| Compound | Space group | System | Functional | Remark | Result |
|---|---|---|---|---|---|
| Au (111)/BaF2 (110) interface | - | - | ML-r²SCAN+rVV10 | this method failed a lab check | ideal work of separation (W_sep) 0.38 J/m2 |
| hexagonal yttrium gold silicide YAuSi | P63mc | one yttrium and one gold atom with their lattice sites swapped, charge: 0 | ML-r²SCAN | - | close anti-site pair energy 4.55 eV |